Machine-learning estimates, not calculations

According to surrogate r²SCAN+rVV10, Ta3B2(111) (P4/mbm) deposited on BaTe3(100) (P-421m) (remark: this method failed a lab check: work of separation) has a work of separation of 2.6 J/m². At the surrogate r²SCAN+rVV10 level, ZrTe(10-11) (P-6m2) deposited on LiF(100) (Fm-3m) (remark: this method failed a lab check: work of separation) shows a work of separation of 0.5 J/m².